Rough figures, taken from calculations and perturbed at random

Formula	Symmetry	Case	Functional	Remark	Result
4H-SiC	-	single Mg atom replacing Si in the first coordination shell of one Be atom in place of a host Si atom	approximate HSE06	-	transition level above valence band (0/-1) 0.96 eV
polar orthorhombic HfO2	-	substitutional magnesium on the hafnium sublattice next to an extra, interstitial hydrogen atom	approximate HSE06	the host may rearrange around Mg_Hf–H_i(+1); the host may rearrange around Mg_Hf(0)	charge-conserving binding energy for Mg_Hf(0) + H_i(+1) → Mg_Hf–H_i(+1) 0.75 eV
HfZrO4	Pc	La on Hf's site next to a vacancy of O, an ordered alloy	approximate HSE06	-	ε(+1/0) referenced to the valence band edge 3.97 eV
hexagonal GaN	-	complex of a single Li atom replacing Ga and As at a site normally held by N at nearest-neighbour separation	approximate HSE06	As_N–Li_Ga(+4) can rearrange into a lower defect; As_N–Li_Ga(+4) may not be converged; As_N–Li_Ga(+2) can rearrange into a lower defect; As_N–Li_Ga(+2) has rearranged away from the named sites; As_N–Li_Ga can rearrange into a lower defect; a lower state of As_N–Li_Ga(+4) may be missing	+4/+2 transition level relative to the CBM (downward) 2.72 eV
beta-Ga2O3	-	C_O-In_Ga complex	approximate HSE06	-	neutral binding energy -0.66 eV
ZrO2	P21/c	F_O bound to a nearest-neighbour O vacancy with charge +3, monoclinic	approximate r2SCAN	The guest and the vacancy have formal charges of one sign, so they may repel, and be kept together only by the definition	long-range migration barrier (within the (1 0 0) plane) 1.55 eV